Values estimated by a neural network for known or invented materials:

With an ML model of a dielectric-dependent hybrid + SOC, we obtain for β-AlGaO3/β-AlIn0.25Ga0.75O3 on β-Al1.5In0.25Ga0.25O3(001) (remark: this method failed a lab check) a hole barrier from the first layer into the second of -0.02 eV.
With an ML model of a dielectric-dependent hybrid + SOC, we obtain for the KTaO3/Ca0.5Pb0.5SnO3 interface, coherently strained to (001)-oriented La0.5Y0.5ScO3 (remark: this method failed a lab check) a hole barrier from the first layer into the second of -0.74 eV.
Calculations on Ba0.5Pb0.5ZrO3/LaScO3 on Sr0.5Pb0.5HfO3(001) with an ML model of a dielectric-dependent hybrid + SOC (remark: this method failed a lab check) yield a hole barrier from the first layer into the second of 0.50 eV.
Calculations on the β-Ga2O3/β-Al1.25In0.5Ga0.25O3 interface, coherently strained to (−201)-oriented β-Al0.25Ga1.75O3 with an ML model of a dielectric-dependent hybrid + SOC (remark: this method failed a lab check) yield a hole barrier from the first layer into the second of -0.13 eV.
With an ML model of a dielectric-dependent hybrid + SOC, we obtain for the YAl0.25In0.75O3/PbZr0.5Ti0.5O3 interface, coherently strained to (001)-oriented BaHf0.75Sn0.25O3 (remark: this method failed a lab check) a hole barrier from the first layer into the second of -0.78 eV.
Calculations on the PbHfO3/SrTiO3 interface, coherently strained to (001)-oriented NaNbO3 with an ML model of a dielectric-dependent hybrid + SOC (remark: this method failed a lab check) yield a hole barrier from the first layer into the second of 0.71 eV.
With an ML model of a dielectric-dependent hybrid + SOC, we obtain for the Ca0.5Pb0.5Zr0.5Hf0.5O3/Ba0.5Pb0.5HfO3 interface, coherently strained to (001)-oriented Sr0.5Pb0.5Zr0.25Hf0.75O3 (remark: this method failed a lab check) a hole barrier from the first layer into the second of 0.50 eV.
With an ML model of a dielectric-dependent hybrid + SOC, we obtain for the BaTiO3/LaAl0.25Sc0.75O3 interface, coherently strained to (001)-oriented KTaO3 (remark: this method failed a lab check) a hole barrier from the first layer into the second of 0.22 eV.
Calculations on the PbZrO3/Ba0.5Sr0.5ZrO3 interface, coherently strained to (001)-oriented SrSnO3 with an ML model of a dielectric-dependent hybrid + SOC (remark: this method failed a lab check) yield a hole barrier from the first layer into the second of 1.30 eV.
Calculations on the PbSnO3/La0.5Bi0.5ScO3 interface, coherently strained to (001)-oriented YInO3 with an ML model of a dielectric-dependent hybrid + SOC (remark: this method failed a lab check) yield a hole barrier from the first layer into the second of -0.15 eV.
Calculations on NaSbO3/PbGeO3 on PbGeO3(001) with an ML model of a dielectric-dependent hybrid + SOC (remark: this method failed a lab check) yield a hole barrier from the first layer into the second of -1.63 eV.
With an ML model of a dielectric-dependent hybrid + SOC, we obtain for the β-(Al0.125Ga0.875)2O3/β-Al0.25In0.5Ga1.25O3 interface, coherently strained to (010)-oriented β-Al1.25In0.25Ga0.5O3 (remark: this method failed a lab check) a hole barrier from the first layer into the second of -0.16 eV.
With an ML model of a dielectric-dependent hybrid + SOC, we obtain for the Sr0.5Pb0.5SnO3/PbZr0.75Ti0.25O3 interface, coherently strained to (001)-oriented KTaO3 (remark: this method failed a lab check) a hole barrier from the first layer into the second of -0.37 eV.
With an ML model of a dielectric-dependent hybrid + SOC, we obtain for PbZr0.5Sn0.5O3/YInO3 on PbZr0.5Ti0.5O3(001) (remark: this method failed a lab check) a hole barrier from the first layer into the second of 0.54 eV.
With an ML model of a dielectric-dependent hybrid + SOC, we obtain for the β-(In0.25Ga0.75)2O3/β-Al0.25In0.25Ga1.5O3 interface, coherently strained to (−201)-oriented β-Al0.75In0.5Ga0.75O3 (remark: this method failed a lab check) a hole barrier from the first layer into the second of 0.15 eV.
With an ML model of a dielectric-dependent hybrid + SOC, we obtain for the YLuO3/Ba0.5Pb0.5SnO3 interface, coherently strained to (001)-oriented LaScO3 (remark: this method failed a lab check) a hole barrier from the first layer into the second of 0.49 eV.
With an ML model of a dielectric-dependent hybrid + SOC, we obtain for the BaSnO3/Sr0.5Pb0.5TiO3 interface, coherently strained to (001)-oriented PbZr0.5Sn0.5O3 (remark: this method failed a lab check) a hole barrier from the first layer into the second of -1.34 eV.
With an ML model of a dielectric-dependent hybrid + SOC, we obtain for the Ba0.5Sr0.5Hf0.25Ge0.75O3/Ba0.5Sr0.5GeO3 interface, coherently strained to (001)-oriented Ca0.5Pb0.5TiO3 (remark: this method failed a lab check) a hole barrier from the first layer into the second of -0.27 eV.
With an ML model of a dielectric-dependent hybrid + SOC, we obtain for the PbHfO3/Ba0.5Pb0.5TiO3 interface, coherently strained to (001)-oriented Ba0.5Ca0.5TiO3 (remark: this method failed a lab check) a hole barrier from the first layer into the second of -0.14 eV.
With an ML model of a dielectric-dependent hybrid + SOC, we obtain for BaZrO3/La0.5Bi0.5InO3 on PbZr0.5Hf0.5O3(001) (remark: this method failed a lab check) a hole barrier from the first layer into the second of -0.98 eV.
Calculations on the Y0.5Bi0.5Ga0.25Lu0.75O3/Ba0.5Pb0.5Zr0.5Ge0.5O3 interface, coherently strained to (001)-oriented SrTiO3 with an ML model of a dielectric-dependent hybrid + SOC (remark: this method failed a lab check) yield a hole barrier from the first layer into the second of 0.79 eV.
Calculations on the SrHf0.75Sn0.25O3/PbZrO3 interface, coherently strained to (001)-oriented KNbO3 with an ML model of a dielectric-dependent hybrid + SOC (remark: this method failed a lab check) yield a hole barrier from the first layer into the second of -1.33 eV.
Calculations on the Ca0.5Pb0.5Zr0.75Hf0.25O3/KTa0.5Nb0.5O3 interface, coherently strained to (001)-oriented LaSc0.25In0.75O3 with an ML model of a dielectric-dependent hybrid + SOC (remark: this method failed a lab check) yield a hole barrier from the first layer into the second of 0.73 eV.
Calculations on the KTaO3/SrTi0.75Ge0.25O3 interface, coherently strained to (001)-oriented La0.5Y0.5Ga0.25Sc0.75O3 with an ML model of a dielectric-dependent hybrid + SOC (remark: this method failed a lab check) yield a hole barrier from the first layer into the second of -0.36 eV.
Calculations on KSbO3/CaTiO3 on KTaO3(001) with an ML model of a dielectric-dependent hybrid + SOC (remark: this method failed a lab check) yield a hole barrier from the first layer into the second of -0.51 eV.
With an ML model of a dielectric-dependent hybrid + SOC, we obtain for the LaGa0.25In0.75O3/KNbO3 interface, coherently strained to (001)-oriented Ba0.5Ca0.5TiO3 (remark: this method failed a lab check) a hole barrier from the first layer into the second of 0.24 eV.
With an ML model of a dielectric-dependent hybrid + SOC, we obtain for the CaTiO3/PbTi0.5Ge0.5O3 interface, coherently strained to (001)-oriented K0.5Na0.5TaO3 (remark: this method failed a lab check) a hole barrier from the first layer into the second of -0.99 eV.
Calculations on Ba0.5Sr0.5TiO3/KNbO3 on K0.5Ag0.5Ta0.75Sb0.25O3(001) with an ML model of a dielectric-dependent hybrid + SOC (remark: this method failed a lab check) yield a hole barrier from the first layer into the second of 0.21 eV.
Calculations on PbZr0.75Sn0.25O3/BiAl0.25Sc0.75O3 on NdScO3(001) with an ML model of a dielectric-dependent hybrid + SOC (remark: this method failed a lab check) yield a hole barrier from the first layer into the second of -0.03 eV.
With an ML model of a dielectric-dependent hybrid + SOC, we obtain for the BiAl0.75Lu0.25O3/KTa0.75Sb0.25O3 interface, coherently strained to (001)-oriented AgNbO3 (remark: this method failed a lab check) a hole barrier from the first layer into the second of 0.85 eV.
With an ML model of a dielectric-dependent hybrid + SOC, we obtain for the Y0.5Bi0.5Ga0.25Lu0.75O3/AgTa0.25Nb0.75O3 interface, coherently strained to (001)-oriented NaNbO3 (remark: this method failed a lab check) a hole barrier from the first layer into the second of 0.35 eV.
Calculations on the KTaO3/YSc0.5In0.5O3 interface, coherently strained to (001)-oriented KSbO3 with an ML model of a dielectric-dependent hybrid + SOC (remark: this method failed a lab check) yield a hole barrier from the first layer into the second of 0.00 eV.